{"formula": "BAs(110) (F4̄3m)/YTaO₄(001) (P2/c) interface", "xc": "ML-r2SCAN+rVV10 with HSE06 band edges", "band offset CBM(BAs) − CBM(YTaO₄) [eV]": 0.35}
{"formula": "Cs₂P₃(100) (Fmmm)/MgO(100) (Fm3̄m) interface, lattice match 2", "xc": "ML-r2SCAN+rVV10 with HSE06 band edges", "band offset CBM(Cs₂P₃) − CBM(MgO) [eV]": -2.34}
{"formula": "CdBr₂(0001) (P6₃mc) [4H polytype]/Si(100) (Fd3̄m) interface", "xc": "ML-r2SCAN+rVV10 with HSE06 band edges", "band offset CBM(CdBr₂) − CBM(Si) [eV]": -0.01}
{"formula": "BaMg₂Sb₂(0001) (P3̄m1)/SrMg₂As₂(0001) (P3̄m1) interface", "xc": "ML-r2SCAN+rVV10 with HSE06 band edges", "band offset CBM(BaMg₂Sb₂) − CBM(SrMg₂As₂) [eV]": -0.37}
{"formula": "BaTiO₃(100) (Amm2)/HfS₂(0001) (P3̄m1) interface", "xc": "ML-r2SCAN+rVV10 with HSE06 band edges", "band offset CBM(BaTiO₃) − CBM(HfS₂) [eV]": 1.79}
{"formula": "CsCuO(100) (Cmcm)/SnTe(100) (Fm3̄m) interface, lattice match 2", "xc": "ML-r2SCAN+rVV10 with HSE06 band edges", "band offset CBM(CsCuO) − CBM(SnTe) [eV]": 1.43}
{"formula": "Cu₂HgGeS₄(001) (I4̄2m)/MgI₂(0001) (P3̄m1) interface", "xc": "ML-r2SCAN+rVV10 with HSE06 band edges", "band offset CBM(Cu₂HgGeS₄) − CBM(MgI₂) [eV]": -1.44}
{"formula": "Fm-3m CaSe(100) on Im-3 IrAs3(100)", "xc": "ML-r2SCAN+rVV10 with HSE06 band edges", "band offset CBM(CaSe) − CBM(IrAs₃) [eV]": 0.47}